{"compound": "HfHgSbN", "space_group": "R-3m", "method": "ML-HSE", "estimated electronic band gap E_g with SOC included [eV]": 0.00}